# Approximate values from a learned model for possibly hypothetical materials

BaCu₃Sn₂ in P6/mmm, #191
functional: ML-DFT (r2SCAN)
DOS at the Fermi level: 0.445 per eV per atom